ML-r2SCAN+rVV10 with HSE06 band edges gives NdTe(100)/ZrSe2(0001) (remark: this method failed a lab check; 4f levels left out) an electron barrier of 0.14 eV.
ML-r2SCAN+rVV10 with HSE06 band edges gives hexagonal La(0001)/KLuS2(10-14), lattice match 2 (remark: this method failed a lab check) an electron barrier of 0.35 eV.
ML-r2SCAN+rVV10 with HSE06 band edges predicts that Ti5Si4(101)/TiO2(101) (I4_1/amd) (remark: this method failed a lab check) has an electron barrier of 0.11 eV.
ML-r2SCAN+rVV10 with HSE06 band edges predicts that Hf(10-11)/SnSb2Te4(0001) (remark: this method failed a lab check) has an electron barrier of -0.05 eV.